All results below come from a machine-learned surrogate that estimates what the named method would give; none is a calculation or measurement. Some random noise has been added.

For an interstitial Zr atom with Ru at a site normally held by Si as its nearest neighbour in silicon, the defect binding energy (pair and separate parts all uncharged, positive means bound) at the surrogate HSE06 level of theory is 1.76 eV.
The entry for a vacancy whose nearest neighbours include one Zn and three As in germanium (remark: all defects neutral) records the surrogate HSE06 cumulative binding energy as about 5.8 eV.
With the surrogate HSE06 functional, the overall cluster binding energy (all species neutral, positive when more stable than the fully separated parts) for a complex of one vacancy and three Bi and one Al on adjoining lattice sites in germanium works out to about 5.1 eV.
Q: What is the surrogate HSE06 stepwise interstitial binding energy for interstitial Li added to a vacancy with one B on neighbouring lattice sites in Ge (remark: all defects neutral)? A: 1.95 eV.
Result for the Au interstitial with Se occupying one Ge site as its nearest neighbour in SiGe, ordered as zinc blende (the real alloy is random), surrogate HSE06 level, binding energy (separated minus paired, all defects neutral): 1.5 eV.
Surrogate HSE06 predicts the association energy (energy released on pairing, with all species neutral) for Ti on the Ge sublattice directly beside an extra Li atom between lattice sites in Ge (Fd-3m) to be about 0.72 eV.
For a defect pair in SiGe with Li at an interstitial site next to W at a site normally held by Ge, we find the surrogate HSE06 complex binding energy (sum of the two neutral formation energies minus that of the neutral pair) to be about 1.9 eV.
The trap binding energy (last interstitial only, all species neutral, positive if trapped) obtained with surrogate HSE06 for a single Cu interstitial bound to a complex of one vacancy and one Se on adjoining lattice sites in Ge (Fd-3m) is 3.01 eV.
Using surrogate HSE06, we find that the pairing energy (isolated neutral defects minus neutral pair, positive if bound) for the Na_Si substitutional defect in the first coordination shell of F on a host lattice site in silicon is about 4.0 eV.
If you need the pairwise binding energy for one Se atom in place of a host Si atom adjacent to S occupying one Ge site in SiGe, ordered as zinc blende (the real alloy is random) (remark: all defects neutral), surrogate HSE06 gives 2.02 eV.
The table lists the surrogate HSE06 total vacancy-dopant binding energy for a vacancy decorated with three C and one P on adjacent substitutional sites in silicon (remark: all defects neutral) as 3.5 eV.
